Source of all values: a machine-learned model estimating the named method's output, not calculations or measurements. Some random noise has been added.

For Cu(001) bonded to wurtzite-type ZnO(10-10) with H at a dose of 9.0e14 cm^-2 in between (remark: this method failed a lab check: a work of adhesion's change between two substrates), the relaxed work of adhesion expected from estimated r2SCAN+rVV10 is 1.4 J/m2.
Estimated HSE06 binding energy (separated minus paired, all defects neutral) for substitutional Cr on the Al site immediately neighbouring the Re-on-Al substitution in zinc-blende AlAs: 0.7 eV.
Within estimated r2SCAN, the bulk-to-interface transfer energy (dopant energy at the best interface site minus that in the semiconductor) for a single Ni interstitial at the IrGe/Si(111) interface (remark: an idealized interface) comes to about -1.1 eV.
For a system consisting of a complex of As substituting for N and S at a site normally held by N at nearest-neighbour separation in wurtzite GaN (remark: all defects neutral), the estimated HSE06 binding energy is 0.8 eV.
The predicted pair binding energy (neutral charge states, negative if unbound) for interstitial C immediately neighbouring an empty Cu lattice site in Cu2O (Pn-3m), using estimated HSE06, is about 2.0 eV.
The estimated r2SCAN result for the solute segregation energy (energy with the dopant at its preferred interface site less that with it in the semiconductor) of substitutional Bi on the Si site at the plane of contact between Cr3Si and Si(110) (remark: an idealized interface) is about -1.5 eV.
The entry for the first-neighbour pair formed by Sb on the Si sublattice and Sc at a site normally held by N in Si2N2O (remark: all defects neutral) records the estimated HSE06 pair binding energy as 6.1 eV.
Question: For the interface between K(110) and TaN(110) (rock salt structure) containing an amount of C equivalent to 2.50 ML (remark: not checked against measurements), what is the work of separation in estimated r2SCAN? Answer: 1.2 J/m².
If estimated r2SCAN is used for the amorphous Hf2La2O7/Si(001) interface with a single W interstitial (remark: an idealized interface; a learned potential made the glass), the resulting segregation energy (final minus initial energy as the dopant leaves the semiconductor interior for the best interface site) is 0.4 eV.
Estimated HSE06 puts the defect-pair binding energy (all species neutral, positive for attraction) for the 1NN complex of Br on the O sublattice with S at a site normally held by O in TiO2 (I41/amd) at 0.65 eV.
The estimated HSE06 data give the pair binding energy for the 1NN complex of H occupying one O site with a single vanadium atom replacing Ti in tetragonal SrTiO3 (remark: all defects neutral) as 2.20 eV.
Result for a single Sn atom replacing Si at the Ti3Sb (relaxed from COD 1531827)/Si(001) interface (remark: an idealized interface), estimated r2SCAN level, segregation energy (negative when the best interface site is more stable than a site inside the semiconductor): -0.56 eV.
With estimated HSE06, the pair binding strength (energy by which the neutral pair lies below its separate neutral constituents) for the 1NN complex of an interstitial Sc atom with P at a site normally held by O in crystalline InGaZnO4, with Ga and Zn ordered in rows is 2.8 eV.
For the interface between NiAl(110) and baddeleyite-type HfO2(111) containing Mg at 1/3 monolayer coverage (remark: this method failed a lab check: a work of adhesion's change between two substrates), estimated r2SCAN+rVV10 gives the relaxed film-substrate work of separation as 1.2 J/m2.
Within the estimated HSE06 approximation, the neutral-state binding energy for the Ru_i defect directly beside Pt at an interstitial site in ZnTe (F-43m) takes the value about 1.0 eV.
For a single N interstitial at the Nb5Si3 (relaxed from COD 1528784)/Ge(001) interface (remark: an idealized interface), the interface segregation energy expected from estimated r2SCAN is -1.5 eV.
